Rough figures, taken from calculations and perturbed at random.

For the lanthanum–lanthanum complex (La_Hf–La_Hf) in ferroelectric orthorhombic hafnium oxide, the binding energy for (La_Hf-La_Hf)⁰ formed from La_Hf⁰ + La_Hf⁰ (positive = bound) expected from approximate HSE06 hybrid DFT is 0.61 eV.
For Bi on Ge's site next to Bi on Ge's site in diamond-cubic Ge (Fd-3m), the lowest energy found at a separation of 4.01 Å relative to the nearest-neighbor pair (charge state +2) at the approximate r2SCAN meta-GGA level of theory is about -0.19 eV.
In this work, the unrelaxed W_ad for Ti3Tc on amorphous Al2O3 (remark: a learned potential made the glass) at the approximate r2SCAN meta-GGA level is about 3.36 J m-2.
The predicted upper bound for the barrier height of long-range 3-D migration for vacancy-assisted diffusion of substitutional arsenic on silicon sites in orthorhombic nickel monosilicide, using approximate r2SCAN meta-GGA, is 2.0 eV.
In this work, the valence band discontinuity ΔE_v (positive if higher in ZnS) for F-43m ZnS(110) on Ia-3 Y2O3(110) at the approximate r2SCAN+rVV10 with HSE06 band edges level is 1.36 eV.
In the case of a Cu Σ3(111) grain boundary with C at interstitial site 3 (2-fold supercell), the E_seg per defect from approximate r2SCAN meta-GGA is 0.11 eV.
